{"compound": "K1 Ni2 Se4 Ti1", "space_group": "P21/m", "method": "ML-HSE06", "estimated band gap [eV]": 0.64}
{"compound": "As1 Ca3 Cl3 Mg3 Sb2", "space_group": "R-3m", "method": "ML-HSE06", "estimated band gap [eV]": 1.83}